Neural-network predictions (not simulated directly):

Sc3MgIn4 (space group I4/mmm), (114) surface by ML-r2SCAN+rVV10 => work function 4.06 eV